Within ML-HSE06 + SOC, the Si0.75Ge0.125Sn0.125–Si1−xGex (x = 0.96875) heterointerface on Si(001) (remark: this method failed a lab check) is found to have a conduction band lineup (Si0.03125Ge0.96875 measured from Si0.75Ge0.125Sn0.125) of 0.37 eV.

Within ML-HSE06 + SOC, the InAs1−xPx (x = 0.625)–AlxGa1−xSb (x = 0.25) heterointerface on InAs(001) (remark: this method failed a lab check) is found to have a conduction band lineup (Al0.25Ga0.75Sb measured from InAs0.375P0.625) of 0.84 eV.

the CdS1−xSex (x = 0.5)–Si1−xGex (x = 0.5) heterointerface on InAs(001) was studied in ML-HSE06 + SOC (remark: this method failed a lab check), where its conduction band lineup (Si0.5Ge0.5 measured from CdS0.5Se0.5) equals -0.10 eV.

the Si1−xGex (x = 0.75)–Si1−xGex (x = 0.125) heterointerface on Si0.25Ge0.75(001) was studied in ML-HSE06 + SOC (remark: this method failed a lab check), where its conduction band lineup (Si0.875Ge0.125 measured from Si0.25Ge0.75) equals -0.60 eV.

the In0.8125Al0.1875As0.1875P0.8125–GaAs1−xPx (x = 0.25) heterointerface on GaAs(001) was studied in ML-HSE06 + SOC (remark: this method failed a lab check), where its conduction band lineup (GaAs0.75P0.25 measured from In0.8125Al0.1875As0.1875P0.8125) equals 0.10 eV.

AlAs0.75P0.25/Ge on Ge(001) was studied in ML-HSE06 + SOC (remark: this method failed a lab check), where its conduction band lineup (Ge measured from AlAs0.75P0.25) equals 0.16 eV.

Within ML-HSE06 + SOC, the In0.5625Ga0.4375P0.375Sb0.625–Hg0.375Mg0.625S0.875Se0.125 heterointerface on InP(001) (remark: this method failed a lab check) is found to have a conduction band lineup (Hg0.375Mg0.625S0.875Se0.125 measured from In0.5625Ga0.4375P0.375Sb0.625) of -0.25 eV.

Within ML-HSE06 + SOC, the CdS1−xSex (x = 0.3125)–GaAs1−xPx (x = 0.1875) heterointerface on InAs0.5P0.5(001) (remark: this method failed a lab check) is found to have a conduction band lineup (GaAs0.8125P0.1875 measured from CdS0.6875Se0.3125) of 0.17 eV.

the GaP–ZnS0.375Se0.3125Te0.3125 heterointerface on GaAs(110) was studied in ML-HSE06 + SOC (remark: this method failed a lab check), where its conduction band lineup (ZnS0.375Se0.3125Te0.3125 measured from GaP) equals 0.04 eV.

Within ML-HSE06 + SOC, the InxGa1−xAs (x = 0.1875)–InxGa1−xAs (x = 0.125) heterointerface on GaAs(001) (remark: this method failed a lab check) is found to have a conduction band lineup (In0.125Ga0.875As measured from In0.1875Ga0.8125As) of 0.05 eV.

the InAs1−xPx (x = 0.5625)–In0.125Al0.75Ga0.125As0.0625P0.0625Sb0.875 heterointerface on InAs(110) was studied in ML-HSE06 + SOC (remark: this method failed a lab check), where its conduction band lineup (In0.125Al0.75Ga0.125As0.0625P0.0625Sb0.875 measured from InAs0.4375P0.5625) equals 1.17 eV.

In0.75Al0.25As/InAs0.9375Sb0.0625 on AlSb(001) was studied in ML-HSE06 + SOC (remark: this method failed a lab check), where its conduction band lineup (InAs0.9375Sb0.0625 measured from In0.75Al0.25As) equals -0.31 eV.

Within ML-HSE06 + SOC, the In0.8125Ga0.1875As0.6875P0.3125–GaP heterointerface on GaAs(001) (remark: this method failed a lab check) is found to have a conduction band lineup (GaP measured from In0.8125Ga0.1875As0.6875P0.3125) of 0.44 eV.

the InAs1−xPx (x = 0.9375)–InAs heterointerface on InP(110) was studied in ML-HSE06 + SOC (remark: this method failed a lab check), where its conduction band lineup (InAs measured from InAs0.0625P0.9375) equals -0.37 eV.

the InxGa1−xP (x = 0.25)–InxAl1−xP (x = 0.1875) heterointerface on GaAs(001) was studied in ML-HSE06 + SOC (remark: this method failed a lab check), where its conduction band lineup (In0.1875Al0.8125P measured from In0.25Ga0.75P) equals -0.36 eV.

Within ML-HSE06 + SOC, InAs/Zn0.1875Cd0.8125Se on AlAs0.375Sb0.625(110) (remark: this method failed a lab check) is found to have a conduction band lineup (Zn0.1875Cd0.8125Se measured from InAs) of 0.24 eV.